- BaSr2Ca [Fm-3m]: ML-r²SCAN estimated band-gap energy 0.00 eV